Machine-learning estimates, not calculations

orthorhombic RuB₂ (100) covered by rhombohedral Bi (0001)
functional: ML-predicted r²SCAN+rVV10
work of interfacial separation: 1.14 J m⁻²

cubic BaS (100) covered by tetragonal NdSF (001)
functional: ML-predicted r²SCAN+rVV10
work of interfacial separation: 0.43 J m⁻²